Estimates, from a fitted model

Columns: ML-estimated heat of formation [eV/atom]; ML-estimated Young's modulus [GPa]; ML-estimated shear modulus G [GPa]; ML-estimated hardness [HV]
GdCu4B3O10, -2.0 118 45.1 776
InTe2 [P4_2/mnm, No. 136], -0.32 34.9 13.5 107
La4In3, -0.55 55 20.6 217
Rb2HfCl6, -2.3 20.0 8.0 80
NaH4C2BrO6, -1.3 29.9 11.8 81
Ce3Br11 [Immm], -2.0 26.8 10.1 80
Tl3CoC2Cl7, -0.75 20.4 7.9 94
Na2MgF4, -3.4 78 32.0 196
Ag2S4Se, -0.04 25.2 9.4 112
Zr1.0304Mn0.0896Au0.98Sb0.9 [F-43m, No. 216], -0.63 115 41.9 444
Rb3BN2, -0.55 25.7 9.7 146
KNO4, -0.78 20.2 7.9 51
FeNi2Sn, -0.19 112 41.0 247
HfCo3, -0.31 166 62 466
Fe2HgO4, -1.3 118 42.2 546
SrSb, -1.1 51 20.4 203
NbTmFe11, -0.06 196 75 714
Sr9Sn3N2, -0.74 62 26.1 237
V2Ni5, -0.17 250 95 392
LiTlO2, -1.3 91 35.5 321
NbAsSe, -0.73 177 71 715
Mg2Al, -0.05 60 22.1 213
MoO6Si2, -2.7 158 62 1364
Ce2O2N2, -2.6 182 70 1047
Au2Pd3, -0.07 125 43.5 143
Na4MgSc2F12, -3.7 77 29.7 256
K2O5, -0.8 23.0 8.6 108
Cs2NaTaCl6, -2.0 24.0 9.4 141
TiMoWO7, -2.4 113 41.8 679
H5P3O10, -1.8 37.0 15.2 241
Ni2KGa [Fm-3m, No. 225], -0.14 56 21.2 296
ZnI, -0.62 24.1 9.2 38.9